Estimates for ideal, clean interfaces

* Ni2Si(100)/MgI2(0001) interface: ML-r²SCAN+rVV10 (remark: this method failed a lab check: work of separation) work of separation per unit area 0.52 J/m^2
* CaAgP(10-10)/BaSnO3(100) interface: ML-r²SCAN+rVV10 work of separation per unit area 2.15 J/m^2
* NbIr3(100)/MgSc2S4(100) interface: ML-r²SCAN+rVV10 (remark: this method failed a lab check: work of separation) work of separation per unit area 2.34 J/m^2
* Zr(0001) on Y2Si2O7(111) (thortveitite structure): ML-r²SCAN+rVV10 (remark: this method failed a lab check: a work of adhesion's change between two substrates) interface separation energy 1.7 J/m^2
* P4/mbm Hf3Si2(110) on Cmcm Fe3Al2Si4(010): ML-r²SCAN+rVV10 work of separation per unit area 4.65 J/m^2
* Rh(111)/TiH2(101) interface: ML-r²SCAN+rVV10 work of separation per unit area 3.74 J/m^2
* TiN(100)/LuN(100) interface: ML-r²SCAN+rVV10 (remark: this method failed a lab check: work of separation) work of separation per unit area 1.05 J/m^2
* hexagonal Co(0001)/Nb21S8(110) interface: ML-r²SCAN+rVV10 work of separation per unit area 3.98 J/m^2
* Cmcm HfGe2(010) on Pm-3m YZn(110): ML-r²SCAN+rVV10 work of separation per unit area 2.76 J/m^2
* Cmmm Nb5B6(010) on P63/mmc CuS(0001): ML-r²SCAN+rVV10 work of separation per unit area 3.8 J/m^2
* C2/m Hf2Te(001) on P-3m1 PtSe2(0001): ML-r²SCAN+rVV10 work of separation per unit area 0.77 J/m^2
* WN(10-10)/V3Si(110) interface: ML-r²SCAN+rVV10 work of separation per unit area 3.83 J/m^2
* tetragonal BaTiO3(100)/KHoS2(0001) interface: ML-r²SCAN+rVV10 work of separation per unit area 0.58 J/m^2
* Mo2C(111)/Ag2O3(010) interface: ML-r²SCAN+rVV10 (remark: this method failed a lab check: work of separation) work of separation per unit area 6.91 J/m^2
* AgMg(110)/NaCl(001) interface: ML-r²SCAN+rVV10 (remark: this method failed a lab check: a work of adhesion's change between two substrates) interface separation energy 0.32 J/m^2
* W5Si3(100)/Nb5Si3(100) interface: ML-r²SCAN+rVV10 work of separation per unit area 4.64 J/m^2
* WP2(021)/NbP(101) interface: ML-r²SCAN+rVV10 work of separation per unit area 2.33 J/m^2
* PtCoO2(11-20)/β-MoTe2(001) interface: ML-r²SCAN+rVV10 work of separation per unit area 1.07 J/m^2
* Cu2SnTe3(010)/CuAl2(211) interface: ML-r²SCAN+rVV10 work of separation per unit area 1.08 J/m^2
* Sn(110)/As2Te3(100) interface: ML-r²SCAN+rVV10 (remark: this method failed a lab check: work of separation) work of separation per unit area 0.41 J/m^2
* Mo(100)/WB2(0001) interface: ML-r²SCAN+rVV10 work of separation per unit area 5.5 J/m^2
* NbO(100)/NbGe2(0001) interface: ML-r²SCAN+rVV10 work of separation per unit area 3.7 J/m^2
* Cr3C2(001)/Co3O4(100) interface: ML-r²SCAN+rVV10 (remark: this method failed a lab check: work of separation) work of separation per unit area 4.54 J/m^2
* Pb(111)/IrO2(110) interface: ML-r²SCAN+rVV10 work of separation per unit area 1.94 J/m^2